Compound & Method & Remark & Work of separation [J/m²] \\
\hline
cubic TmAu (110) on a tetragonal Ga2Te5 (101) substrate, coincidence cell 3 & ML-r²SCAN+rVV10 & this method failed a lab check & 1.8 \\